Approximate values from a learned model for real and hypothetical materials (not simulated directly)

We ran ML-r2SCAN on MoRh2 (Immm) and found that its Poisson's ratio ν is 0.29.

We ran ML-r2SCAN+rVV10 on RbGeBi3Se2O4 (No. 156) and found that its Poisson's ratio ν is 0.29.

We ran ML-r2SCAN on LiBS2 (Pna21) and found that its Poisson's ratio ν is 0.25.

When Sr3Ni2Sn4 (No. 12) is calculated with ML-r2SCAN, the Poisson's ratio ν is 0.27.